Approximate values: calculated results with some random noise added.

[approximate r²SCAN (VASP, relaxed)] The segregation energy from the bulk for substitutional Ga on Si site 3 of plane 3, with 4 Si nearest neighbors, in sample 2 of an amorphous Co0.50Si0.50 contact to Si is about -0.3 eV.
For the segregation energy from the bulk for the phosphorus dopant occupying silicon site 3 (surrounded by 4 Si) in atomic plane 5 of wide sample 4 of an amorphous Ti0.50(Si,Ge)0.50 contact to Si0.5Ge0.5, the approximate HSE06 (VASP, unrelaxed) value is -0.5 eV.
We report the approximate r²SCAN (Ansatz, unrelaxed) segregation energy from the bulk for the Sn-on-Si substitution with 7 Ti and 3 Si neighbours in the film of the a-Ti0.50Si0.50-on-Si contact (site 4, sample 3) as about 1.65 eV.
With approximate HSE06+SOC, the segregation energy from the bulk for sample 4 of the contact of amorphous Ti0.33(Si,Ge)0.67 on Si0.5Ge0.5 with Ge replaced by S at plane 5, site 3 (1 Ge and 3 Si neighbours) is about -0.23 eV.
Estimated segregation energy from the bulk for wide sample 9 of the Si/amorphous Ti0.50Si0.50 interface with Al in place of Si at site 5 of layer 1 (surrounded by 2 Ti and 3 Si) (approximate r²SCAN (VASP, unrelaxed)): -1.04 eV.
With the approximate HSE06+SOC functional, the segregation energy from the bulk for As for Si in the film (site 3, with 7 Ti and 1 Si as neighbours) at a contact of amorphous Ti0.50Si0.50 on Si, sample 7 works out to -1.1 eV.
Note that the approximate r²SCAN (VASP, relaxed, k points: 4) segregation energy from the bulk for C for Ge in the film (site 1, with 3 Ge and 1 Si as neighbours) at a contact of amorphous Ti0.50(Si,Ge)0.50 on Si0.5Ge0.5, sample 17 is about 0.18 eV.
For reference, the approximate r²SCAN (Ansatz, on VASP's structure) segregation energy from the bulk for phosphorus replacing silicon at site 2 (surrounded by 2 Ge and 2 Si) in atomic layer 2 of sample 12 of an amorphous Ti0.50(Si,Ge)0.50 contact on Si0.5Ge0.5 is about -0.66 eV.
We report the approximate HSE06+SOC segregation energy from the bulk for the Si/amorphous Ti0.50Si0.50 interface (sample 14) with Sb in place of Si at site 3 of layer 2 (neighboring atoms: 2 Ti and 4 Si) as -0.96 eV.
